Calculated results with some random noise added

| compound | space group | system | functional | remark | result |
|---|---|---|---|---|---|
| theta-Al$_{2}$O$_{3}$ | - | Mg incorporated on the Al sublattice neighboring an O vacancy ($\mathrm{Mg_{Al}}$–$\mathrm{V_{O}}$) | approximate HSE06 | - | transition level (+1/-1) above E$_{v}$ 3.79 eV |
| 4H-SiC | P6$_{3}$mc, hexagonal | C vacancy neighboring a Si vacancy ($\mathrm{V_{C}}$–$\mathrm{V_{Si}}$) | approximate HSE06 | - | acceptor level (0/-1) above E$_{v}$ 2 eV |
| wurtzite GaN | P63mc | vacancy of Ga next to a vacancy of N | approximate HSE06 | a lower state of v_Ga–v_N(+2) may be missing | triple donor level (+3/+2) above E$_{v}$ 0.13 eV |
| cubic Y2O3 | Ia-3 | Ge on Y's site next to N on O's site | approximate HSE06 | - | donor level (+1/0) above E$_{v}$ 1.89 eV |
| monoclinic HfO$_{2}$ | - | O vacancy ($\mathrm{V_{O}}$) | approximate HSE06 | - | double donor level (+2/+1) above E$_{v}$ 3.05 eV |
| tungstenite (WS$_{2}$) | P6$_{3}$/mmc, hexagonal | Mo incorporated on the W sublattice neighboring a W vacancy ($\mathrm{Mo_{W}}$–$\mathrm{V_{W}}$) | approximate HSE06 | Mo_W–v_W(-3) may not be converged | triple acceptor level (-2/-3) above E$_{v}$ 1.38 eV |
| AlN | - | B incorporated on the Al sublattice neighboring Li incorporated on the Al sublattice ($\mathrm{B_{Al}}$–$\mathrm{Li_{Al}}$) | approximate HSE06 | - | acceptor level (0/-1) above E$_{v}$ 1.18 eV |
| Si | - | single vacancy neighboring interstitial O ($\mathrm{V_{Si}}$–$\mathrm{O_{i}}$) | approximate HSE06 | - | acceptor level (0/-1) above E$_{v}$ 0.47 eV |